Machine-learning estimates, not calculations

Formula & Symmetry & Case & Theory & Result \\
\hline
wurtzite AlN & - & Hf atom occupying an Al site paired with a Cl interstitial & surrogate HSE06 & binding energy (attraction positive) for Hf_Al(+1) + Cl_i(0) → Hf_Al–Cl_i(+1) 0.63 eV \\
zinc-blende SiGe & F-43m & nearest-neighbor pair of phosphorus substituting for germanium and substitutional magnesium on the silicon sublattice, an ordered alloy & ML-HSE06 & fixed-charge binding energy (q = -1) 1.34 eV \\
zinc-blende CdTe & - & Nb_Cd-V_Te complex & ML-predicted HSE06 & equilibrium binding energy at the conduction band's bottom 0.39 eV \\
zinc-blende InP & - & 1NN complex of the Cd_In substitutional defect with a single As atom replacing In & ML-predicted HSE06 & neutral-state association energy 1.28 eV \\
β-Si3N4 & - & Al replacing a Si atom paired with an extra, interstitial K atom & ML-estimated HSE06 & pair binding energy at total charge +1 0.28 eV \\
alpha-quartz SiO2 & - & complex of Ga substituting for O and a single Ga atom replacing O at nearest-neighbour separation & ML-predicted HSE06 & binding energy (positive if they attract) (Ga_O(0) + Ga_O(+1) → Ga_O–Ga_O(+1)) 3.43 eV \\
baddeleyite (ZrO2) & - & In on Zr's site next to interstitial F & estimated HSE06 & stabilization energy of the pair in In_Zr(-1) + F_i(-1) → In_Zr–F_i(-2) -0.02 eV \\
baddeleyite-type HfO2 & - & Ta substituting for Hf and a single Sc atom replacing Hf on neighbouring sites & surrogate HSE06 & E_B (neutral) 4.29 eV \\